Estimated by a model fitted to DFT

{"compound": "monoclinic HfO2", "system": "B_Hf-V_Hf pair", "method": "ML-predicted HSE06", "neutral-state association energy [eV]": 1.34}